We used a machine-learned model to estimate what the named method would give for every value below; these are not calculations or measurements. Some random noise has been added.

Within the estimated r2SCAN approximation, the interfacial work of separation for the Rh(111)/rutile-type IrO2(101) interface after the addition of 1.0e15 atoms/cm² of Cl (remark: not checked against measurements) takes the value about 0.5 J/m2.
Using estimated r2SCAN, we find that the film-substrate work of separation (including relaxation, with the impurity remaining on the surface where it is more stable) for Ta(110) on HfO2(001) (tetragonal zirconia structure) with H at 0.60 monolayer coverage between them (remark: not checked against measurements) is 1.0 J/m2.
The estimated r2SCAN+rVV10 result for the relaxed work of separation (impurity left on the energetically preferred surface) of the Au(001)/NaCl(001) (rock salt structure) interface with Cr at a coverage of 0.89 ML (remark: this method failed a lab check: a work of adhesion's change between two substrates) is about 0.30 J/m2.
In this work, the work of separation (relaxed, with the impurity staying on whichever surface gives the lower energy) for the Au(111)-on-Ti-ended 211 MAX-type Ti2SC(0001) interface carrying a sheet density of 4.8e14 H atoms per cm² (remark: not checked against measurements) at the estimated r2SCAN level is about 2.3 J/m².
For Cd(0001) deposited over 7.4 Cl atoms per square nanometre on V-ended VB2(0001) (aluminium diboride structure) (remark: this method has passed no lab check, and failed one on pairs that react), the film-substrate work of separation (including relaxation, with the impurity remaining on the surface where it is more stable) at the estimated r2SCAN+rVV10 level of theory is 0.4 J/m2.
The estimated r2SCAN+rVV10 number for the work of separation of a layer of Ir(111) on a substrate of rutile-type RuO2(101) with Al at an areal density of 10.3 nm^-2 sandwiched between them (remark: this method has passed no lab check, and failed one on pairs that react) is 4.0 J/m2.
Using estimated r2SCAN+rVV10, we find that the relaxed work of separation for Ir(001) on bixbyite-type Y2O3(110) with F at an areal density of 5.1 nm^-2 trapped beneath the film (remark: this method failed a lab check: a work of adhesion's change between two substrates) is 2.1 J/m².
The relaxed film-substrate work of separation for the Ir(111)/ZnTiO3(0001) (ilmenite structure) interface with 1.0e15 atoms/cm² of S (remark: not checked against measurements), according to estimated r2SCAN, is 0.1 J/m².
We consider CoAl(110) on FeB-type ZrSi(111) with O at a coverage of 0.61 ML trapped beneath the film (remark: not checked against measurements), for which the estimated r2SCAN relaxed adhesion energy (work per area to split the interface, minimized over which surface keeps the impurity) is about 0.76 J/m².
Estimated r2SCAN | the Ca(111)/bixbyite-type Sc2O3(110) stack with 7.3 atoms/nm² of H between the layers (remark: not checked against measurements) | work of separation after relaxation | 1.4 J/m2
With estimated r2SCAN, the impurity-modified work of separation for In(101) bonded to rock salt-type HfC(001) with a sheet density of 7.6e14 P atoms per cm² in between (remark: not checked against measurements) is 0.30 J/m².
According to estimated r2SCAN, the work of separation (relaxed, with the impurity staying on whichever surface gives the lower energy) for a layer of Cr(110) on a substrate of WB(112) (α-MoB structure) with 9.1e14 atoms/cm² of H sandwiched between them (remark: not checked against measurements) equals 3.5 J/m².
For the work of separation for the W(110)/Fe2P-type Pd2Si(11-21) stack with an amount of H equivalent to 1/3 ML between the layers (remark: not checked against measurements), the estimated r2SCAN value is about 2.52 J/m2.
